Q: What does ML-r2SCAN+rVV10 give for monoclinic C10H10Cl2N2O2 (space group P21, no. 4)?
A: The electron effective mass is 5.1 m0.